Properties predicted by machine learning for known or invented materials.

ML-r2SCAN+U shifted to the HSE06 gap run on triclinic Mg4TiSnO6 (space group P-1) finished: birefringence (λ = 589 nm) = 0.9
ML-r2SCAN+rVV10 shifted to the HSE06 gap run on MgHF3 (space group P21/m) finished: birefringence (λ = 589 nm) = 0.04
ML-r2SCAN shifted to the HSE06 gap run on ErCuSe2 (space group P3m1) finished: birefringence (λ = 589 nm) = 0.07
ML-r2SCAN shifted to the HSE06 gap run on monoclinic YTaO4 (space group P2/c) finished: birefringence (λ = 589 nm) = 0.11
ML-r2SCAN+rVV10 shifted to the HSE06 gap run on rhombohedral RbAgHg2I6 (space group R3) finished: birefringence (λ = 589 nm) = 0.15
ML-r2SCAN+rVV10 shifted to the HSE06 gap run on monoclinic GaSe2 (space group P2/c) finished: birefringence (λ = 589 nm) = 0.8
ML-r2SCAN+rVV10 shifted to the HSE06 gap run on monoclinic Cs3Ca2PaS6 (space group C2/m) finished: birefringence (λ = 589 nm) = 0.05
ML-r2SCAN shifted to the HSE06 gap with spin–orbit coupling run on rhombohedral FrNaBr2 (space group R-3m) finished: birefringence (λ = 589 nm) = 0.012
ML-r2SCAN+rVV10 shifted to the HSE06 gap run on monoclinic NaSi3BO8 (space group P21) finished: birefringence (λ = 589 nm) = 0.006
ML-r2SCAN shifted to the HSE06 gap run on monoclinic RbEu(CO3)2 (space group C2/c) finished: birefringence (λ = 589 nm) = 0.4
ML-r2SCAN+U shifted to the HSE06 gap run on monoclinic Y6Nb4Ni5Ru3O30 (space group C2/m) finished: birefringence (λ = 589 nm) = 0.3
ML-r2SCAN+rVV10 shifted to the HSE06 gap run on monoclinic Cs2Ge2S5 (space group C2/c) finished: birefringence (λ = 589 nm) = 0.05
ML-r2SCAN+rVV10 shifted to the HSE06 gap run on monoclinic Cs3RaPa2H3S9 (space group C2) finished: birefringence (λ = 589 nm) = 0.17
ML-r2SCAN shifted to the HSE06 gap run on tetragonal Ho4Ge2O7S3 (space group I41/amd) finished: birefringence (λ = 589 nm) = 0.010
ML-r2SCAN shifted to the HSE06 gap run on tetragonal LaSeF (space group P4/nmm) finished: birefringence (λ = 589 nm) = 0.20
ML-r2SCAN shifted to the HSE06 gap run on monoclinic Li2CaNpF8 (space group C2) finished: birefringence (λ = 589 nm) = 0.03
ML-r2SCAN+U shifted to the HSE06 gap run on tetragonal Ba2PbTeO6 (space group I4/m) finished: birefringence (λ = 589 nm) = 0.021
ML-r2SCAN+rVV10 shifted to the HSE06 gap run on monoclinic InNpSe2F (space group P21/m) finished: birefringence (λ = 589 nm) = 0.8
ML-r2SCAN shifted to the HSE06 gap run on rhombohedral BaSnH6 (space group R-3m) finished: birefringence (λ = 589 nm) = 0.06
ML-r2SCAN+rVV10 shifted to the HSE06 gap run on Nd(OH)2Cl (space group P21/m) finished: birefringence (λ = 589 nm) = 0.04
ML-r2SCAN+U shifted to the HSE06 gap run on trigonal CrHgWO6 (space group P-31c) finished: birefringence (λ = 589 nm) = 0.4
ML-r2SCAN+rVV10 shifted to the HSE06 gap run on Mo10H14F6Se2O4Sr2 (space group P-1) finished: birefringence (λ = 589 nm) = 0.3
ML-r2SCAN+U shifted to the HSE06 gap run on trigonal RbCaCeF6 (space group P-31c) finished: birefringence (λ = 589 nm) = 0.019
ML-r2SCAN+rVV10 shifted to the HSE06 gap run on LiAsH2Se2 (space group C2/m) finished: birefringence (λ = 589 nm) = 0.6